# Learned estimates of DFT results

BaCuZn2Se4 in Cmcm | ML-r²SCAN | best-axis ρλ 27.3 ×10⁻¹⁶ Ω m²
Th5Si4 in P6_3/mcm, hexagonal | ML-r²SCAN | best-axis ρλ 16.1 ×10⁻¹⁶ Ω m²
La4Ga5P4Ir4 in P31m, trigonal | ML-r²SCAN | best-axis ρλ 23.0 ×10⁻¹⁶ Ω m²
Hf3Cu4Si4 in Pm, monoclinic | ML-r²SCAN | best-axis ρλ 22.5 ×10⁻¹⁶ Ω m²
Hf4Sc4Al7GaCu16 in P1, triclinic | ML-r²SCAN | best-axis ρλ 17.1 ×10⁻¹⁶ Ω m²
Mn23B2C4 in Imm2, orthorhombic | ML-r²SCAN | best-axis ρλ 34.9 ×10⁻¹⁶ Ω m²
FeZn2Ni in I-4m2, tetragonal | ML-r²SCAN | best-axis ρλ 9.2 ×10⁻¹⁶ Ω m²
Ga8Fe2NiAg4 in I4/mmm, tetragonal | ML-r²SCAN | best-axis ρλ 14.8 ×10⁻¹⁶ Ω m²
VPt3Al2 in P3m1, trigonal | ML-r²SCAN | best-axis ρλ 18.1 ×10⁻¹⁶ Ω m²
Sc2Nb3Si4 in P2_1/c, monoclinic | ML-r²SCAN | best-axis ρλ 22.6 ×10⁻¹⁶ Ω m²
ScTa2Ga4 in I4/mmm, tetragonal | ML-r²SCAN | best-axis ρλ 17.1 ×10⁻¹⁶ Ω m²
Rh6Ag in Immm | ML-r²SCAN | best-axis ρλ 5.41 ×10⁻¹⁶ Ω m²
SrMg4Ga2 in Cmmm, orthorhombic | ML-r²SCAN | best-axis ρλ 12.5 ×10⁻¹⁶ Ω m²
LaZnIn2Al in I-4m2, tetragonal | ML-r²SCAN | best-axis ρλ 24.2 ×10⁻¹⁶ Ω m²
Y2Zn3Ga2As9Rh in R-3m | ML-r²SCAN | best-axis ρλ 52.0 ×10⁻¹⁶ Ω m²
Lu3AgGa5 in P-62m, hexagonal | ML-r²SCAN | best-axis ρλ 21.0 ×10⁻¹⁶ Ω m²
Hf2Ti3Al5Tc10 in P-6m2, hexagonal | ML-r²SCAN | best-axis ρλ 10.3 ×10⁻¹⁶ Ω m²
Y3Fe2In3 in C2/m, monoclinic | ML-r²SCAN | best-axis ρλ 17.4 ×10⁻¹⁶ Ω m²
BaCu2Sn2 in P4/nmm, tetragonal | ML-r²SCAN | best-axis ρλ 12.3 ×10⁻¹⁶ Ω m²
MgW2Al2 in P4/mbm, tetragonal | ML-r²SCAN | best-axis ρλ 18.0 ×10⁻¹⁶ Ω m²
GaAg14Sn in P4/mmm | ML-r²SCAN | best-axis ρλ 12.1 ×10⁻¹⁶ Ω m²
CoAl2Si in P2_1/c, monoclinic | ML-r²SCAN | best-axis ρλ 19.0 ×10⁻¹⁶ Ω m²
La3In3Al in Cmcm | ML-r²SCAN | best-axis ρλ 22.5 ×10⁻¹⁶ Ω m²
Sc3MnGa5 in Amm2 | ML-r²SCAN | best-axis ρλ 23.6 ×10⁻¹⁶ Ω m²